Estimated by a model fitted to DFT

Task: estimate the surrogate HSE06 result for the nearest-neighbour configuration of the Be_i defect and a vacancy on the Si sublattice in α-quartz SiO2 (space group P3221) (remark: shallow levels aren't counted).
Answer: transition level for +1/0 relative to the VBM 3.33 eV